Output of a DFT surrogate (not first-principles results)

compound; method; remark; result
ML InSe/Ag(111); ML-r2SCAN+rVV10 with HSE06 band edges; this method failed a lab check; electron barrier 0.14 eV
I4/mcm Mo2B(101) on P63/mmc Pt2B(0001); ML-r2SCAN+rVV10; this method failed a lab check; work of separation 4.40 J/m²